Estimates, from a fitted model

Keep in mind that the ML-estimated incompressibility of Pb0.95In0.05Te is 36.9 GPa.
Keep in mind that the ML-estimated incompressibility of Ti2Cl3 is 31.3 GPa.
Keep in mind that the ML-estimated incompressibility of NH4La4O6Cl is 88 GPa.
Keep in mind that the ML-estimated incompressibility of Al2PbGe2O8 is 81 GPa.
Keep in mind that the ML-estimated incompressibility of Mo3Ti2N is 270 GPa.
Keep in mind that the ML-estimated incompressibility of HfEu2O5 is 134 GPa.
Keep in mind that the ML-estimated incompressibility of Ca3(AsO4)2 is 103 GPa.
Keep in mind that the ML-estimated incompressibility of Bi2Al4S9 is 35.9 GPa.
Keep in mind that the ML-estimated incompressibility of Bi2Zn2Yb is 43.5 GPa.
Keep in mind that the ML-estimated incompressibility of Ga2S is 45.6 GPa.
Keep in mind that the ML-estimated incompressibility of Ba2Cu12P7 is 84 GPa.